Task: estimate the ML-r2SCAN with HSE06's shift result for amorphous niobium hafnium tellurium oxide (Hf/(Nb+Hf+Te) = 0.43, Te/(Nb+Hf+Te) = 0.07) (remark: a learned potential made the glass; this method failed a lab check).
Answer: estimated Tauc gap 4.2 eV

Task: estimate the ML-r²SCAN result for amorphous silicon strontium oxide (Sr/(Si+Sr) = 0.41) (remark: a learned potential made the glass).
Answer: estimated bandgap with tail states 4.3 eV

Task: estimate the ML-HSE result for ZnAl4As4Te in Cmc21.
Answer: estimated band-gap energy 2.3 eV

Q: What does ML-r²SCAN give for In13Re12N in R3, no. 146?
A: The bulk modulus K is 126 GPa.